Rough figures, taken from calculations and perturbed at random.

Method: approximate r²SCAN; property: segregation energy from bulk Si; structure: tin occupying Ge or Si lattice sites at the interface of Si0.75Ge0.25 on (001)-oriented silicon (incorporated dose: 1.69x10^14 at/cm2) (remark: the alloy is an ordered stand-in); value: -0.05 eV.
Estimated work of interfacial separation for the Y3TaO7(100)/GeS(001) interface (approximate r2SCAN+rVV10): 1.2 J m⁻².
For a Mg contact to InP(110) (remark: this method failed a lab check: a barrier's change between two contacts on one III–V crystal; this method failed a lab check: a barrier's change between two nitrides or other such compounds on Si or Ge), the Schottky barrier to the conduction band expected from approximate r2SCAN with HSE06 band edges is -0.1 eV.
Turning to the Si_C–Si_C center in 4H-silicon carbide, the approximate HSE06 complex binding energy (Si_C^{1+} + Si_C^{1+} → (Si_C–Si_C)^{2+}, energy released on pairing) amounts to 1.25 eV.
Property: conduction-band edge of the film above that of the substrate; system: 4H SiC(11-20)/PdF4(100); approximate r2SCAN+rVV10 with HSE06 band edges value: about 0.95 eV.
As for the P-on-Si defect in atomic layer 5 (site 1, next to 4 Si atoms) of the Si/amorphous Ti0.50Si0.50 junction, sample 17, the ΦBn shift with approximate r2SCAN (VASP, unrelaxed, k points: 2) comes out at about -0.98 eV.
We consider Cu on Ga's site next to Sn on Ga's site in zinc-blende GaAs (F-43m), for which the approximate HSE06 complex binding energy (neutral pair from neutral constituents, energy released on pairing) is 1.53 eV.
Result for the V_O–V_O center in α-aluminum oxide (R-3c, #167), approximate r²SCAN level, complex binding energy (V_O^{2-} + V_O^{0} → (V_O–V_O)^{2-}, energy released on pairing): about 2.00 eV.
The entry for RbAu(100)/NiO(100) records the approximate r2SCAN+rVV10 with HSE06 band edges valence-band edge of the film above that of the substrate as about 1.9 eV.
The entry for the In0.375Al0.25Ga0.375As0.1875Sb0.8125/AlxGa1−xSb (x = 0.25) heterojunction on InAs(001) records the approximate HSE06 + spin-orbit coupling conduction-band edge of the second layer above that of the first layer as about 0.29 eV.
Approximate HSE06 shift in band alignment of In0.25Ga0.75N with respect to GaN for Zn in place of Ga or In at the interface of In0.25Ga0.75N on GaN(0001) (2.85×10¹⁴ per cm²): about 0.16 eV.
Q: What is the approximate r²SCAN activation energy for diffusion for W-vacancy-assisted migration of W-site Sn in bcc tungsten? A: about 4.67 eV.
The table lists the approximate r²SCAN migration barrier in all three dimensions for interstitial Zr diffusion in zinc-blende boron nitride (q = +2) as 4.0 eV.
